crystal  functional  remark  energy of formation per atom [eV per atom]
Ta-Si-Al-O-N glass (cation ratio Ta:Si:Al = 49:39:12, N/(N+O) = 0.27)  ML-r²SCAN  a learned potential made the glass  -2.35
Si-La-O-N glass (cation ratio Si:La = 53:47, N/(N+O) = 0.33)  ML-r²SCAN  a learned potential made the glass  -2.68
Si-Sc-O-N glass (cation ratio Si:Sc = 68:32, N/(N+O) = 0.28)  ML-r²SCAN  a learned potential made the glass  -2.56
Al$_{0.36}$Si$_{0.33}$La$_{0.18}$Ta$_{0.13}$O$_{x}$ glass  ML-r²SCAN  a learned potential made the glass  -3.16
Ge–Si–Se glass (26 at.% Ge, 11 at.% Si and 63 at.% Se)  ML-r2SCAN+D3  a learned potential made the glass  -0.24
Mg$_{0.39}$Al$_{0.28}$Si$_{0.27}$Ti$_{0.06}$O$_{x}$ glass  ML-r²SCAN  a learned potential made the glass  -3.00
amorphous Sb oxynitride with 40% N  ML-r²SCAN  a learned potential made the glass  -1.06
Si-La-Al-O-N glass (cation ratio Si:La:Al = 56:25:19, N/(N+O) = 0.2)  ML-r²SCAN  a learned potential made the glass  -2.77
amorphous As37Te48Se15  ML-r2SCAN+D3  a learned potential made the glass  0.09
Si–Se–S glass (11 at.% Si, 21 at.% Se and 68 at.% S)  ML-r2SCAN+D3  a learned potential made the glass  -0.13
Si–As–Te glass (21 at.% Si, 24 at.% As and 55 at.% Te)  ML-r2SCAN+D3  a learned potential made the glass  0.06
Al-Si-O-N glass (cation ratio Al:Si = 76:24, N/(N+O) = 0.21)  ML-r²SCAN  a learned potential made the glass  -2.62
amorphous Ge25Si9Sb4Se62  ML-r2SCAN+D3  a learned potential made the glass  -0.23
amorphous As25Sb14Si12Te39Se10  ML-r2SCAN+D3  a learned potential made the glass  0.01
Al$_{0.63}$Mg$_{0.24}$Ta$_{0.13}$O$_{x}$ glass  ML-r²SCAN  a learned potential made the glass  -3.05
Si-Al-O-N glass (cation ratio Si:Al = 63:37, N/(N+O) = 0.26)  ML-r²SCAN  a learned potential made the glass  -2.42
Si$_{0.43}$Y$_{0.35}$Al$_{0.22}$O$_{x}$ glass  ML-r²SCAN  a learned potential made the glass  -3.29
As–Te–S glass (22 at.% As, 38 at.% Te and 40 at.% S)  ML-r2SCAN+D3  a learned potential made the glass  0.03
amorphous Ga32Si12Se56  ML-r2SCAN+D3  a learned potential made the glass  -0.52
Si-Ta-O-N glass (cation ratio Si:Ta = 83:17, N/(N+O) = 0.4)  ML-r²SCAN  a learned potential made the glass  -2.05
amorphous Si46Al32La22 oxynitride with 39% N  ML-r²SCAN  a learned potential made the glass  -2.41
amorphous S69La31 oxynitride with 37% N  ML-r²SCAN  a learned potential made the glass  -2.02
Si-Sr-O-N glass (cation ratio Si:Sr = 64:36, N/(N+O) = 0.27)  ML-r²SCAN  a learned potential made the glass  -2.55
Y$_{0.4}$Ta$_{0.38}$Ti$_{0.22}$O$_{x}$ glass  ML-r²SCAN  a learned potential made the glass  -3.17
gallium lanthanum oxide glass (La/(Ga+La) = 0.48)  ML-r²SCAN  a learned potential made the glass  -2.91
amorphous As17Ge9Se43S31  ML-r2SCAN+D3  a learned potential made the glass  -0.05
Al-Y-Si-O-N glass (cation ratio Al:Y:Si = 36:35:29, N/(N+O) = 0.25)  ML-r²SCAN  a learned potential made the glass  -2.80
La$_{0.4}$Al$_{0.36}$Si$_{0.24}$O$_{x}$ glass  ML-r²SCAN  a learned potential made the glass  -3.36
amorphous As59Al35Ta6 oxide  ML-r²SCAN  a learned potential made the glass  -2.40
Sr$_{0.67}$Si$_{0.33}$O$_{x}$ glass  ML-r²SCAN  a learned potential made the glass  -3.16
Si$_{0.65}$Y$_{0.18}$Mg$_{0.14}$Ti$_{0.03}$O$_{x}$ glass  ML-r²SCAN  a learned potential made the glass  -3.09
SiMgTiO$_{x}$ glass (Si:Mg:Ti = 77:12:11)  ML-r²SCAN  a learned potential made the glass  -2.93